Surrogate-model predictions for real and hypothetical materials (not first-principles results):

ML-HSE06 hybrid DFT run on Sr2YAuTe5 (Amm2) finished: estimated band gap = 0.0 eV
ML-r2SCAN+rVV10 run on Ta-terminated Ta2N (10−11) (ε-Fe2N structure) with a Pt (001) overlayer (remark: this method failed a lab check) finished: work of separation = 6.0 J/m²
ML-r2SCAN+rVV10 run on CaAl4Sb2As4 (#4) finished: mean lattice thermal conductivity with one isotope of each element at 300 K by the Boltzmann equation in r2SCAN = 5 W/(m K)
ML-r2SCAN+rVV10 run on non-crystalline Si0.58Al0.26B0.16O0.99N0.533 (remark: a learned potential made the glass) finished: density = 2.6 g/cm³